Surrogate-model predictions for possibly hypothetical materials:

tetragonal thorium oxyselenide (#129), Y on the Th site (YTh); ML-DD-RSH-CAM (remark: further charges may be stable); (0/-) defect level above the top of the valence band: 0.00 eV
AgGaTe2(110) [I-42d]/BaSnO3(100) [Pm-3m] interface; ML-r²SCAN+rVV10 with HSE06 band edges; valence band discontinuity ΔE_v (positive if higher in AgGaTe2): 2.52 eV
orthorhombic Y2HgS (#63); ML-r2SCAN; ρ(300 K): 53 μΩ·cm
NiSi(111) [Pnma] contact to ZnGeP2(110) [I-42d], fit 2; ML-r²SCAN+rVV10 with HSE06 band edges (remark: this method failed a lab check); n-SBH: 1.16 eV
triclinic LiNd2Th2H3N2O5 (#2); ML-r2SCAN; static dielectric constant κ: 17.6
monoclinic C4H6O6Zn (#14); ML-r2SCAN; electronic part of the relative permittivity at the r²SCAN level: 2.82
monoclinic La24ThTi11O60 (#6); ML-r2SCAN; electron band mass: 6.7 m_e
orthorhombic ZnGe4Se5(121) (#52), from the bulk band edges; ML-HSE06; E_vac − E_VBM: 5.33 eV
ScTcGe2 (Immm), (100) surface; ML-r²SCAN+rVV10; workfunction: 4.27 eV
amorphous Ge16Si28Se56; ML-HSE06 (remark: a learned potential made the glass); estimated E_g excluding tail states: 2.39 eV
cubic vanadium (#229), dilute Hf impurity; ML-r2SCAN; solution energy relative to the elemental solute: 0.93 eV
monoclinic ZnGa2HfS6(20-1) (#5); ML-r²SCAN+rVV10; E_vac − E_VBM: 6.40 eV
IrO2(100) [P4_2/mnm] contact to CrBr3(0001) [R-3]; ML-r²SCAN+rVV10 with HSE06 band edges (remark: this method failed a lab check); n-SBH: 1.38 eV
RuB2(100) [Pmmn] contact to CsAuCl3(001) [I4/mmm]; ML-r²SCAN+rVV10 with HSE06 band edges (remark: this method failed a lab check); n-SBH: 0.19 eV
orthorhombic ScIn3Au2Se6S3 (#46), for T = 300 K; ML-r²SCAN+rVV10; isotopically pure κ_ph: 1.22 W/m·K
Al alloyed with Zr (T = 700 K); ML-r2SCAN; grain-boundary segregation free energy ΔG_seg: -0.43 eV